VMn6O12 in No. 148, at 300 K
functional: ML-r²SCAN+U
phonon thermal conductivity κ_ph in grains of size 100 nm: 2.65 W m⁻¹ K⁻¹

La2Mg5AlCo2 in P-3m1
functional: ML-r²SCAN
Drude plasma energy (maximum over directions): 2.81 eV